Surrogate-model predictions

C2/m Hf2Te(001) on Pm-3m NbO(100)
functional: ML-r²SCAN+rVV10
work of separation: 1.9 J/m²

Cu(111) (Fm-3m) grown on ZrSi2(010) (Cmcm)
functional: ML-r²SCAN+rVV10
work of separation: 3.4 J/m²

P-62m Yb3Si5(10-11) on Pbam Ti9Se2(010)
functional: ML-r²SCAN+rVV10
work of separation: 1.9 J/m²

Pd(111) (Fm-3m) grown on LaBO3(100) (Pnma)
functional: ML-r²SCAN+rVV10
remark: this method failed a lab check: work of separation
work of separation: 1.2 J/m²

ThP(100) (Fm-3m) grown on Sr4As2O(001) (I4/mmm)
functional: ML-r²SCAN+rVV10
remark: this method failed a lab check: work of separation
work of separation: 0.7 J/m²

NaF(100) (Fm-3m) grown on CaZnF4(001) (I4_1/a)
functional: ML-r²SCAN+rVV10
work of separation: 0.6 J/m²

Pm-3m YMg(100) on I-42d AgInSe2(103)
functional: ML-r²SCAN+rVV10
remark: this method failed a lab check: work of separation
work of separation: 3 J/m²

Pd(111) (Fm-3m) grown on YZn(110) (Pm-3m)
functional: ML-r²SCAN+rVV10
work of separation: 4.3 J/m²

YSi(111) (Cmcm) grown on Fe(111) (Im-3m)
functional: ML-r²SCAN+rVV10
work of separation: 3.1 J/m²

YRh2(110) (Fd-3m) grown on AuZn(110) (Pm-3m)
functional: ML-r²SCAN+rVV10
work of separation: 3.2 J/m²

Pnma ZrPtGe(001) on F-43m AlP(111)B
functional: ML-r²SCAN+rVV10
remark: this method failed a lab check: work of separation
work of separation: 2.5 J/m²

SmRh(111) (Pm-3m) grown on BaSnO3(100) (Pm-3m)
functional: ML-r²SCAN+rVV10
remark: this method failed a lab check: work of separation
work of separation: 3.2 J/m²

I41/amd Sn(100) on Im-3m Mo(110)
functional: ML-r²SCAN+rVV10
work of separation: 3.3 J/m²

P212121 As2O5(110) on Cmc21 Si2N2O(010)
functional: ML-r²SCAN+rVV10
work of separation: 2 J/m²

Fm-3m TaN(100) on P6222 CrSi2(10-10)
functional: ML-r²SCAN+rVV10
remark: this method failed a lab check: work of separation
work of separation: 3.2 J/m²

TaN(100) (Fm-3m) grown on CuFeO2(01-12) (R-3m)
functional: ML-r²SCAN+rVV10
remark: this method failed a lab check: work of separation
work of separation: 2 J/m²

ScGe2(021) (Cmcm) grown on GaP(110) (F-43m)
functional: ML-r²SCAN+rVV10
remark: this method failed a lab check: work of separation
work of separation: 1.3 J/m²

Fm-3m HoS(100) on Pm-3m SrTiO3(100)
functional: ML-r²SCAN+rVV10
remark: this method failed a lab check: work of separation
work of separation: 2.6 J/m²

Cmcm YGe(010) on I4/mcm Zr2Ni(101)
functional: ML-r²SCAN+rVV10
work of separation: 2.6 J/m²

P42/mnm MgH2(110) on Imma MgB7(011)
functional: ML-r²SCAN+rVV10
work of separation: 2 J/m²

Sr(111) bonded to MoO3(100) (molybdite type)
functional: ML-r²SCAN+rVV10
remark: this method failed a lab check: a work of adhesion's change between two substrates
work of separation: 4.3 J/m²

W(110) bonded to PtCoO2(01−12) (delafossite type)
functional: ML-r²SCAN+rVV10
remark: this method has passed no lab check, and failed one on pairs that react
work of separation: 4 J/m²

Ir2P(110) (Fm-3m) grown on NbAs(103) (I4_1md)
functional: ML-r²SCAN+rVV10
work of separation: 2.6 J/m²

TaAs(103) (I4_1md) grown on Ag2BaSnS4(010) (I222)
functional: ML-r²SCAN+rVV10
remark: this method failed a lab check: work of separation
work of separation: 0.8 J/m²

Pm-3m NbO(100) on Pm-3m ZrIr3(100)
functional: ML-r²SCAN+rVV10
work of separation: 5.5 J/m²

BaF2(111) (Fm-3m) grown on ZnS(0001)A (P6_3mc)
functional: ML-r²SCAN+rVV10
work of separation: 0.6 J/m²

Nb5B6(010) (Cmmm) grown on Cu2ZnSiS4(110) (Pmn2_1)
functional: ML-r²SCAN+rVV10
remark: this method failed a lab check: work of separation
work of separation: 2.2 J/m²

Cmcm Zr3AlN(001) on I4/m CsAgO(110)
functional: ML-r²SCAN+rVV10
remark: this method failed a lab check: work of separation
work of separation: 2.6 J/m²

Fm-3m Au(100) on I-42d CuGaSe2(110)
functional: ML-r²SCAN+rVV10
remark: this method failed a lab check: work of separation
work of separation: 1.1 J/m²

P-6m2 MoC(10-10) on P63/mcm Zr5Ge3(10-10)
functional: ML-r²SCAN+rVV10
work of separation: 5.4 J/m²

P63/mmc Ru(10-10) on P4mm BaTiO3(210)
functional: ML-r²SCAN+rVV10
remark: this method failed a lab check: work of separation
work of separation: 2.1 J/m²

P6/mmm YB2(10-11) on P4/mbm RbAlF4(001)
functional: ML-r²SCAN+rVV10
remark: this method failed a lab check: work of separation
work of separation: 0.2 J/m²